Approximate values from a learned model (not simulated directly)

ML-r2SCAN predicts that Sc2InSn2 (P4/mbm) has a calculated density of 6.24 g/cm3.